Surrogate-model predictions

Compound, Case, Method, Remark, Transition level above valence band (+3/+2) [eV]
fluorite CeO2, complex of the Ce monovacancy and the Re-on-Ce substitution at nearest-neighbour separation, ML-predicted HSE06, shallow levels aren't counted, 0.77